A fitted model's guesses for possibly hypothetical materials (not simulated directly)

amorphous 82.7TiO2-7.8Nb2O5-3.9Ta2O5-5.6ZrO2 (mol%) by ML-r2SCAN+rVV10 (remark: a learned potential made the glass) → formation energy -3.24 eV/atom
amorphous Si0.92Zr0.08O1.505N0.33 by ML-r2SCAN+rVV10 (remark: a learned potential made the glass) → formation energy -2.60 eV/atom
amorphous Si19C55N8H18 (density 2.224 g/cm³) by ML-r2SCAN+rVV10 (remark: a learned potential made the glass) → formation energy 0.16 eV/atom
amorphous Ni68Ta18Co14 by ML-r²SCAN (remark: a learned potential made the glass) → formation energy -0.06 eV/atom
amorphous Ge54Si6S27Se13 by ML-r2SCAN+rVV10 (remark: a learned potential made the glass) → formation energy -0.11 eV/atom
amorphous 57.5In2O3-22SiO2-20.5MgO (mol%) by ML-r2SCAN+rVV10 (remark: a learned potential made the glass) → formation energy -2.10 eV/atom
amorphous Zr63Si37 oxide by ML-r2SCAN+rVV10 (remark: a learned potential made the glass) → formation energy -3.37 eV/atom
amorphous Fe64Ni22P10W4 by ML-r²SCAN (remark: a learned potential made the glass) → formation energy 0.00 eV/atom